Properties predicted by machine learning for known or invented materials (not calculations)

According to ML-DFT (r2SCAN), rhombohedral Zr2Ir5Ga2 [R-3m, no. 166] has a density of states at the Fermi energy of 0.483 per eV per atom.

At the ML-DFT (r2SCAN) level, tetragonal La7AlZn2Ni2Sn4 [P-42m, no. 111] shows a density of states at the Fermi energy of 0.527 per eV per atom.

At the ML-r2SCAN+rVV10 level, Ba2CuCr3Sb4 [P-4m2] shows a density of states at the Fermi energy of 0.273 per eV per atom.

At the ML-DFT (r2SCAN) level, trigonal Hf5C2 [P-3m1, no. 164] shows a density of states at the Fermi energy of 0.608 per eV per atom.

At the ML-DFT (r2SCAN) level, Y3PtGe2 [Pnma] shows a density of states at the Fermi energy of 0.420 per eV per atom.

At the ML-DFT (r2SCAN) level, PdCu2Al [Cmcm] shows a density of states at the Fermi energy of 0.298 per eV per atom.

According to ML-DFT (r2SCAN), trigonal Mn3MoGa2C2 [P3m1, no. 156] has a density of states at the Fermi energy of 0.348 per eV per atom.

According to ML-DFT (r2SCAN), Hf2NiIr [P21/m] has a density of states at the Fermi energy of 0.620 per eV per atom.

According to ML-DFT (r2SCAN), orthorhombic La6Mg5 [Immm, no. 71] has a density of states at the Fermi energy of 1.03 per eV per atom.

According to ML-DFT (r2SCAN), Mg8Ru5Cu [P1] has a density of states at the Fermi energy of 0.464 per eV per atom.

According to ML-r2SCAN+rVV10, monoclinic La6BiGe3As2 [C2/m, no. 12] has a density of states at the Fermi energy of 0.344 per eV per atom.

According to ML-DFT (r2SCAN), monoclinic Mg2Pt2Sb3 [C2/m, no. 12] has a density of states at the Fermi energy of 0.321 per eV per atom.

At the ML-DFT (r2SCAN) level, cubic Ni3Zn [Pm-3m, no. 221] shows a density of states at the Fermi energy of 0.642 per eV per atom.

According to ML-DFT (r2SCAN), cubic Ba2Pt10O [Fm-3m, no. 225] has a density of states at the Fermi energy of 0.676 per eV per atom.

At the ML-DFT (r2SCAN) level, triclinic Hf4Ti8Ga3Si3 [P-1, no. 2] shows a density of states at the Fermi energy of 0.662 per eV per atom.

According to ML-DFT (r2SCAN), La3Ag9Si2 [Immm] has a density of states at the Fermi energy of 0.420 per eV per atom.

At the ML-DFT (r2SCAN) level, trigonal CaGa2CoCu2Pd2 [P3m1, no. 156] shows a density of states at the Fermi energy of 0.396 per eV per atom.

At the ML-DFT (r2SCAN) level, tetragonal MgNbPd2 [P4/mmm, no. 123] shows a density of states at the Fermi energy of 0.467 per eV per atom.

According to ML-DFT (r2SCAN), orthorhombic Gd5Os3 [Pcca, no. 54] has a density of states at the Fermi energy of 0.641 per eV per atom.

At the ML-DFT (r2SCAN) level, MnCo8 [I4/mmm] shows a density of states at the Fermi energy of 0.672 per eV per atom.

According to ML-DFT (r2SCAN), monoclinic LaCa4Ag [P21/m, no. 11] has a density of states at the Fermi energy of 0.92 per eV per atom.

At the ML-DFT (r2SCAN) level, tetragonal Tm2HgGe2 [P4/mbm, no. 127] shows a density of states at the Fermi energy of 0.310 per eV per atom.

At the ML-DFT (r2SCAN) level, orthorhombic Y12Cu5Sn [Immm, no. 71] shows a density of states at the Fermi energy of 0.72 per eV per atom.

At the ML-DFT (r2SCAN) level, monoclinic Nb2CeSe4 [C2/m, no. 12] shows a density of states at the Fermi energy of 0.379 per eV per atom.

At the ML-DFT (r2SCAN) level, tetragonal Ca2ScAl4Zn3 [P-4m2, no. 115] shows a density of states at the Fermi energy of 0.411 per eV per atom.

At the ML-DFT (r2SCAN) level, orthorhombic BaRh3GeSi [Cmcm, no. 63] shows a density of states at the Fermi energy of 0.298 per eV per atom.

According to ML-DFT (r2SCAN), Ca13Hf2 [P-1] has a density of states at the Fermi energy of 0.91 per eV per atom.

According to ML-DFT (r2SCAN), orthorhombic Cu3Ga5 [Pmm2, no. 25] has a density of states at the Fermi energy of 0.278 per eV per atom.

At the ML-DFT (r2SCAN) level, monoclinic La3Hf2CrPtAu9 [Pm, no. 6] shows a density of states at the Fermi energy of 0.472 per eV per atom.

According to ML-DFT (r2SCAN), cubic Mo3In3N [Fd-3m, no. 227] has a density of states at the Fermi energy of 0.476 per eV per atom.

At the ML-DFT (r2SCAN) level, orthorhombic BaGa3 [Pmma, no. 51] shows a density of states at the Fermi energy of 0.355 per eV per atom.

According to ML-DFT (r2SCAN), SrAu2Sn2 [P4/nmm] has a density of states at the Fermi energy of 0.376 per eV per atom.